# Learned estimates of DFT results for known or invented materials (not calculations)

Calculations on silicon(110) covered by Pt5Ga3, with interfacial Er with ML-r2SCAN yield an interface energy of -0.80 J/m².

With ML-r2SCAN, we obtain for KNaGa2O4 in Cm a shear modulus of 32.1 GPa.

Calculations on WFeTaCaN5 in P-1 with ML-r2SCAN yield a bulk modulus of 127 GPa.

Calculations on Zr2CaN3 in C2/m with ML-r2SCAN yield a formation energy of -1.85 eV/atom.

With ML-r2SCAN+rVV10, we obtain for LaCeNa2S4 in P2/m a formation energy of -2.12 eV/atom.

With ML-RPBE, we obtain for GaIr2Y4Sb8(101) in I-42m an adsorption energy of OH by RPBE of -1.05 eV.

Calculations on HfSrB8O14 in Pmn21 with ML-HSE06 yield an estimated band gap of 2.65 eV.

Calculations on CeBaP2 in Fd-3m with ML-r2SCAN+rVV10 yield a shear modulus of 35.6 GPa.

Calculations on InFeN2(10-13) in P63/mmc with an ML model of the study of adsorption in HSE06+D4 (starting from r2SCAN's structures) yield an adsorption energy of O by HSE06+D4 of 0.83 eV.

With ML-r2SCAN, we obtain for NH4MgF3 in P-4m2 (remark: without LO-TO splitting) a highest zone-center phonon frequency of 3283 cm-1.

Calculations on GaAs/GaAs0.8125Sb0.1875 on In0.0625Ga0.9375As(001) with ML-HSE06 + spin-orbit coupling (remark: this method failed a lab check) yield a hole barrier from the first layer into the second of -0.27 eV.

With ML-r2SCAN with HSE06 band edges, we obtain for a vacant Si site in SnBe2SiAs4 in I-4 (at the defect's most favorable μ limit) (remark: further charges may be stable) a formation energy with Fermi level in mid gap of 1.57 eV.

Calculations on the (31-1) surface of Rb3Bi2NpS6 in C2/m with ML-RPBE yield an adsorption energy of CO by RPBE of -0.32 eV.

With ML-r2SCAN+rVV10 with HSE06 band edges, we obtain for the ruthenium aluminide (110)/bismuth oxychloride (001) interface an electron barrier of -0.11 eV.

With ML-r2SCAN+rVV10, we obtain for Sr4GeTe2 in P2/c (remark: without LO-TO splitting) a highest zone-center phonon frequency of 173 cm-1.

With ML-r2SCAN+rVV10, we obtain for AuCs4I3 in Im-3m a mean electron effective mass of 0.62 m_e.